Surrogate-model predictions

alpha-quartz SiO2, nearest-neighbour pair of one C atom in place of a host O atom and one Li atom in an interstitial position by surrogate HSE06 (remark: shallow levels aren't counted) => 0/-1 charge-state transition energy above the VBM 4.35 eV
silicon, interstitial Mn next to an extra Si atom between lattice sites by surrogate HSE06 (remark: shallow levels aren't counted) => 0/-1 charge-state transition energy above the VBM 1.13 eV
hexagonal La2O3, Te on O's site next to interstitial La by estimated HSE06 (remark: shallow levels aren't counted) => +7/+5 level, VBM-referenced 0.67 eV
monoclinic ZrO2 in P21/c, As_O-Sb_Zr complex by ML-predicted HSE06 (remark: shallow levels aren't counted) => transition level above valence band (+8/+6) 0.55 eV
Hf0.5Zr0.5O2 in hafnia's polar orthorhombic form, with Hf and Zr in alternate (001) planes, Lu on Zr's site next to interstitial Zr by ML-HSE06 (remark: shallow levels aren't counted) => +3/+1 level, VBM-referenced 3.72 eV
wurtzite GaN, Sn on Ga's site next to interstitial Cr by ML-HSE06 (remark: shallow levels aren't counted) => +3/+2 level relative to the VBM 1.1 eV
monoclinic HfO2, single C atom replacing Hf paired with W substituting for Hf at nearest-neighbour distance by surrogate HSE06 (remark: shallow levels aren't counted) => energy of the -1/-2 transition above the valence band top 4.28 eV
tungstenite (WS2) in P63/mmc, Zr at a site normally held by W immediately neighbouring substitutional N on the S site by surrogate HSE06 (remark: shallow levels aren't counted) => 0/-1 level, VBM-referenced 0.07 eV
zinc-blende GaSb, F on Sb's site next to Ti on Ga's site by ML-estimated HSE06 (remark: shallow levels aren't counted) => location of ε(+1/-1) above the valence band edge 0.41 eV
4H-SiC, vacancy on the Si sublattice with substitutional Bi on the Si site as its nearest neighbour by ML-predicted HSE06 (remark: shallow levels aren't counted) => transition level above valence band (-2/-3) 2.64 eV
alpha-Al2O3 in R-3c, interstitial F and C substituting for O on neighbouring sites by ML-HSE06 (remark: shallow levels aren't counted) => +2/+1 level, VBM-referenced 2.55 eV
bulk hexagonal BN, Be substituting for B paired with Li replacing a B atom by ML-estimated HSE06 (remark: shallow levels aren't counted) => ε(0/-1) referenced to the valence band edge 1.67 eV
rutile GeO2 in P42/mnm, first-neighbour pair formed by the As-on-Ge substitution and Mn at a site normally held by Ge by estimated HSE06 (remark: shallow levels aren't counted) => +1/0 level, VBM-referenced 1.99 eV
C in Fd-3m, O atom at an interstitial site beside a Se_C substitution by estimated HSE06 (remark: shallow levels aren't counted) => position of the 0/-1 level above the VBM 4.49 eV
bixbyite In2O3 in Ia-3, Ga on O's site next to interstitial N by estimated HSE06 (remark: shallow levels aren't counted) => thermodynamic +2/0 level above the valence band 2.25 eV
InGaZnO4 in P2/m, complex of Mn in place of one In atom and Na at an In site, an ordered alloy by ML-estimated HSE06 (remark: shallow levels aren't counted) => transition level above valence band (0/-1) 1.11 eV